| Compound | Space group | Functional | Estimated direct band gap [eV] |
|---|---|---|---|
| IrTe8Br5 | P-1 | ML-r2SCAN+rVV10 | 1.2 |
| LiSrYbScSbSe2 | R-3m | ML-HSE06 hybrid DFT | 1.0 |
| trigonal NaSrLaI$_{6}$ | P3, #143 | ML-HSE06 hybrid DFT | 4.0 |
| triclinic GeC$_{2}$H$_{4}$F$_{4}$ | P$\bar{1}$, #2 | ML-HSE06 hybrid DFT | 6.8 |
| Na2CaMgF6 | P21/c | ML-r2SCAN meta-GGA | 7.9 |
| rhombohedral MgLa$_{2}$NbO$_{6}$ | R$\bar{3}$, #148 | ML-r2SCAN meta-GGA | 0.6 |
| triclinic C$_{38}$H$_{38}$O$_{2}$ | P$\bar{1}$, #2 | ML-HSE06 hybrid DFT | 2.9 |
| monoclinic SnRu$_{2}$Se$_{4}$ | P2$_{1}$/c, #14 | ML-r2SCAN+rVV10 | 0.5 |
| chantalite (CaAl$_{2}$SiO$_{4}$(OH)$_{4}$) | - | ML-r2SCAN meta-GGA | 5.8 |
| trigonal MgZrAs$_{2}$Se$_{6}$ | P$\bar{3}$1m, #162 | ML-r2SCAN+rVV10 | 1.1 |
| Ti3SnO8 | Pmmn | ML-r2SCAN+rVV10 | 2.5 |
| triclinic B$_{2}$CuTiO$_{6}$ | P$\bar{1}$, #2 | ML-r2SCAN meta-GGA | 1.3 |
| triclinic Gd$_{2}$W$_{4}$O$_{15}$ | P$\bar{1}$, #2 | ML-r2SCAN+U | 4.0 |
| monoclinic Cs$_{2}$FrYBr$_{6}$ | C2/c, #15 | ML-HSE06 hybrid DFT | 5.4 |
| hexagonal Mo$_{3}$Te$_{2}$Se$_{4}$ | P$\bar{6}$m2, #187 | ML-HSE06 hybrid DFT | 0.9 |
| triclinic C$_{13}$H$_{14}$O$_{3}$Re | P$\bar{1}$, #2 | ML-r2SCAN+rVV10 | 3.0 |
| orthorhombic rubidium tantalate | Amm2, #38 | ML-HSE06 hybrid DFT | 4.4 |
| triclinic SrLiAl$_{2}$GaSi$_{5}$As$_{8}$ | P$\bar{1}$, #2 | ML-r2SCAN meta-GGA | 1.1 |
| orthorhombic CsCuAuO$_{3}$ | C222$_{1}$, #20 | ML-r2SCAN+rVV10 | 1.1 |
| orthorhombic AgFeTi$_{2}$O$_{6}$ | Pbam, #55 | ML-r2SCAN meta-GGA | 1.6 |
| rhombohedral KCaTeCl | R3m, #160 | ML-r2SCAN+rVV10 | 3.0 |
| orthorhombic CuTi$_{2}$SbO$_{6}$ | Fmmm, #69 | ML-r2SCAN+rVV10 | 1.0 |
| monoclinic NiPtAs$_{2}$O$_{5}$ | C2/c, #15 | ML-r2SCAN+rVV10 | 1.5 |
| triclinic Si$_{18}$H$_{28}$F$_{6}$O$_{6}$Zn | P$\bar{1}$, #2 | ML-HSE06 hybrid DFT | 4.1 |